These calculated values have been blurred a little, so none is exact

| crystal | system | method | CBM-referenced depth of ε(0/-2) [eV] |
|---|---|---|---|
| ferroelectric orthorhombic HfO2 | Si_Hf-O_i pair | approximate HSE06 | 3.47 |